Estimates, from a fitted model

Columns: ML-estimated band gap [electron volts]; ML-estimated energy of formation [eV/atom]; ML-estimated volume per atom [Å^3]
KAg2PSe4 = 2.15 -0.45 26
TlGa0.4In0.6Te2 = 0.86 -0.41 32
Li0.5SiBa1.4Sr0.35S4 = 3.83 -1.8 25
Zn₀.₉₈Co₀.₀₂S = 3.61 -1.0 19.8
LiErSe₁.₈S₀.₂ = 2.75 -1.9 23
Ca₂CuSeBr₂O₅ = 2.53 -1.9 17.5
Cs₃SnSe₃ = 2.27 -1.2 40
Lu₀.₉₉In₀.₀₁FeO₃ = 2.02 -2.8 11.1
Ba₀.₉₆Ca₀.₀₄O = 4.21 -2.9 21
Li₀.₉Ag₀.₁I = 4.82 -1.3 29
NaSm(AgS₃)₂ = 1.74 -0.9 22
Fe₅HO₈ = 2.16 -1.6 9.9
NaHg2ClO2 = 2.52 -1.0 18.4
KCd₂CrCl₂O₃ = 2.80 -1.8 18.7
Zn₀.₈Mn₀.₂Ga₂Se₄ = 2.41 -0.80 24
Zn₀.₉₉₇₈Ca₀.₀₀₂₂S = 3.68 -1.1 19.9
Bi4P2O11 = 3.33 -1.9 13.9
Ba2HfSi2O8 = 6.23 -3.5 14.9
CdS₀.₉₅Se₀.₀₅ = 2.35 -0.78 25
Li₆La₄Zn₃Ge₃S₁₈ = 3.11 -1.5 21
Sr2GdNbO6 = 3.98 -3.4 14.3
Ag₃InO₃ = 1.74 -0.75 14.8
Ce₁.₅Pr₀.₅SiS₅ = 2.41 -1.9 23
Bi₂Se₂.₄O₀.₆ = 0.44 -0.49 26